Estimated by a model fitted to DFT

cubic LuMg(110)/orthorhombic AlInN₂(100) [wurtzite (11-20)]; ML-r2SCAN+rVV10 (remark: this method failed a lab check: work of separation); work of separation (WoS) 2.82 J/m²
tetragonal NbPd₃(112)/chalcopyrite CaGeN₂(100); ML-r2SCAN+rVV10 (remark: this method failed a lab check: work of separation); work of separation (WoS) 3.08 J/m²
I4/mmm TiGa3(101) on Pm-3m LaCd(100); ML-r2SCAN+rVV10; work of separation (WoS) 2.6 J/m²
Zn(0001) on Pd-ended PdCoO2(0001) (delafossite structure); ML-r2SCAN+rVV10 (remark: this method has passed no lab check, and failed one on pairs that react); interfacial cleavage energy 3.73 J/m²
L21 Co₂FeAl(111)/rhombohedral RbHoS₂(112̄0); ML-r2SCAN+rVV10 (remark: this method failed a lab check: work of separation); work of separation (WoS) 1.48 J/m²
Pm-3m Fe4N(110) on F-43m AlP(110); ML-r2SCAN+rVV10 (remark: this method failed a lab check: work of separation); work of separation (WoS) 2.45 J/m²
Re(0001) on VSi2(0001) (C40 structure); ML-r2SCAN+rVV10 (remark: this method has passed no lab check, and failed one on pairs that react); interfacial cleavage energy 4.92 J/m²
R32 Ni3S2(01-12) on Fd-3m Mg2GeO4(110); ML-r2SCAN+rVV10 (remark: this method failed a lab check: work of separation); work of separation (WoS) 1.74 J/m²
hexagonal InN(112̄0)/orthorhombic KAuO₂(010); ML-r2SCAN+rVV10; work of separation (WoS) 0.51 J/m²
orthorhombic TiGe₂(010)/orthorhombic SrCO₃(100); ML-r2SCAN+rVV10 (remark: this method failed a lab check: work of separation); work of separation (WoS) 0.87 J/m²
tetragonal Mo₂B(001)/B20 PdGa(100); ML-r2SCAN+rVV10; work of separation (WoS) 3.65 J/m²
tetragonal Y₂BiO₂(001)/perovskite CaSnO₃(010); ML-r2SCAN+rVV10 (remark: this method failed a lab check: work of separation); work of separation (WoS) 3.28 J/m²
hexagonal InN(112̄0)/tetragonal CdGeAs₂(100); ML-r2SCAN+rVV10; work of separation (WoS) 1.4 J/m²
monoclinic Ta₂Te₃(201̄)/cubic C(110); ML-r2SCAN+rVV10 (remark: this method failed a lab check: work of separation); work of separation (WoS) 0.42 J/m²
monoclinic Pt₆Si₅(001)/trigonal BiPO₄(101̄0); ML-r2SCAN+rVV10 (remark: this method failed a lab check: work of separation); work of separation (WoS) 1.36 J/m²
Mg(0001)/Al-ended 211 MAX-structured V₂AlC(0001); ML-r2SCAN+rVV10 (remark: this method has passed no lab check, and failed one on pairs that react); interfacial cleavage energy 1.68 J/m²